Compound  Symmetry  Case  Functional  Remark  Result
NaNO3  R3c  (11-20) surface, from the bulk band edges  ML-r2SCAN  -  ionisation energy 7.3 eV
Sc₃Zn₃In₅Co  P-43m  -  ML-r2SCAN  -  predicted bandgap 0.0 eV
K₃MgNp₂O₉(0001) surface  P-3m1  -  ML-r2SCAN  -  surface energy 0.6 J/m^2
a-Al₀.₉Zr₀.₁O₀.₉₄N₀.₄ on a GaN substrate  -  -  ML-r2SCAN with hybrid band edges  a learned potential made the glass; this method failed a lab check  CBO (Al₀.₉Zr₀.₁O₀.₉₄N₀.₄ relative to GaN) 1.9 eV
PdGa₅(001) surface  P2₁/m  -  ML-r2SCAN  -  workfunction 4.4 eV
MnSb₂S₄  Fd-3m  -  ML-r2SCAN and HSE06  -  static dielectric constant κ 40
Rb3SrCa2F9  P-3m1  -  ML-r2SCAN  -  m_e* 0.5 mₑ
a-B₀.₄₆Si₀.₄₃Y₀.₁₁O₁.₂₁N₀.₃₄  -  -  ML-r2SCAN+rVV10  a learned potential made the glass  formation energy E_f -2.4 eV atom⁻¹
amorphous Al39Hf38Si23 oxide  -  -  ML-r2SCAN+rVV10  a learned potential made the glass  formation energy E_f -3.3 eV atom⁻¹
amorphous Si38S39Se23  -  -  ML-r2SCAN with HSE06's shift  a learned potential made the glass; this method failed a lab check  predicted Tauc-plot optical bandgap 2.9 eV
Ba₇Al₂GaN₂(100) surface  Cmmm  -  ML-r2SCAN  -  surface energy 0.4 J/m^2
RbNaZn₄Cd₃S₁₀  P1  -  ML-r2SCAN+rVV10  -  rigidity modulus 16 GPa
CrIrTe  Amm2  -  ML-HSE06  -  predicted bandgap 0.0 eV
YIr₂Al₃(20-21) surface  P6/mmm  -  ML-r2SCAN  -  surface energy 1.7 J/m^2
CaBeB4O8  P21  (010) surface, from the bulk band edges  ML-HSE06  -  ionisation energy 8.3 eV
amorphous In57Sn36Ti7 oxide  -  -  ML-r2SCAN  a learned potential made the glass  static dielectric constant 16